1. rubidium borohydride (RbBH4) (space group #216): ML-r2SCAN meta-GGA longitudinal g_max 109 mV m/N
2. MnB2S4O16 (space group #14): ML-r2SCAN+U magnon bandwidth 0.230 meV
3. La2SnAu3Zn4 (space group P-4m2): ML-r2SCAN meta-GGA S-wave velocity V_S 1.51 km/s
4. WRh4Ni16Fe3 (space group #65): ML-r2SCAN meta-GGA Im ε_inter at ħω = 1.5 eV 46.6
5. Mg6SbAs2P (space group #14): ML-r2SCAN+rVV10 shifted to the HSE06 gap 589 nm refractive index 3.53
6. GaSnLiS4 (space group #2): ML-r2SCAN meta-GGA valence-band separation E_v1 − E_v2 0.043 eV
7. Au2Ag2Ir (space group #2): ML-r2SCAN meta-GGA largest principal plasma frequency 5.34 eV
8. Zr2Zn2C (space group R-3m): ML-r2SCAN meta-GGA largest principal plasma frequency 3.66 eV
9. K2YO4N (space group #29): ML-r2SCAN meta-GGA volume 16.9 Å3/atom
10. NiSrLi (space group #189): ML-r2SCAN meta-GGA R(650 nm) 56.7 %
11. Fe2CaHf (space group #38): ML-r2SCAN meta-GGA solar absorptance α_s (opaque) 48.0 %
12. pyrite iridium diselenide: ML-r2SCAN meta-GGA highest polar LO phonon frequency 246 cm-1
13. BaHgTe2 (space group #115): ML-r2SCAN+rVV10 shifted to the HSE06 gap long-wavelength Δn 0.079
14. MnMg17N6 (space group #71): ML-r2SCAN meta-GGA site magnetic moment (max.) 3.66 μ_B
15. Ca2NiAs2O8 (space group #12): ML-r2SCAN meta-GGA modulus of hydrostatic compression 81 GPa
16. H5C10I3Br7 (space group P63/mmc): ML-r2SCAN meta-GGA r2SCAN band gap without spin-orbit coupling 0.67 eV
17. MoV2Nb (space group #123): ML-r2SCAN meta-GGA Θ_D 255 K
18. Ga2ZnRh2 (space group #127): ML-r2SCAN meta-GGA Im ε_inter at ħω = 0.75 eV 23.6
19. Cr2Ir3N (space group R-3m): ML-r2SCAN meta-GGA DOS(E_F) 0.582 per eV per atom
20. GeP2Se6 (space group #146): ML-HSE06 hybrid DFT refractive index 2.95
21. a-Al-Si-O-N (cation ratio Al:Si = 97:3, N/(N+O) = 0.23): ML-r2SCAN+rVV10 (remark: a learned potential made the glass) average bond length d_avg 1.823 angstrom
22. ZrMgLi2O4 (space group #44): ML-r2SCAN+rVV10 density ρ 4.10 g/cm^3
23. Rh3Au4CuSr2 (space group #115): ML-r2SCAN meta-GGA density ρ 11.3 g/cm^3
24. Ge3AsPPt (space group P2/c), Pt vacancy, in the growth that favours it most: ML-r2SCAN with HSE06 band edges (remark: further charges may be stable) defect formation energy at the valence band maximum (q = -1) 2.63 eV
25. C12H11ClN2O8 (space group #15): ML-r2SCAN+rVV10 formation energy with SOC -0.36 eV/atom
26. Sr2AmO4 (space group Pbam): ML-r2SCAN + SOC r2SCAN band gap with spin-orbit coupling 0.79 eV
27. SmPS4 (space group #142): ML-r2SCAN meta-GGA zero-point vibrational energy (ZPVE) 46.3 meV per atom
28. In3NiSc4 (space group #123): ML-r2SCAN meta-GGA density of states at the Fermi energy 0.572 per eV per atom
29. Pt3Sn(111) on YTaO4(−111) (M′-fergusonite structure): ML-r2SCAN+rVV10 (remark: this method failed a lab check) contact angle θ 121 degrees
30. TiSc3Li3S8 (space group #166): ML-r2SCAN meta-GGA elastic stiffness C13 24 GPa
31. Sr7ZrB6O18 (space group #148): ML-HSE06 hybrid DFT electronic polarisability 39.4 Å³ per formula unit
32. GeSiTe3 (space group #147): ML-r2SCAN+rVV10 estimated minimum direct band gap 1.02 eV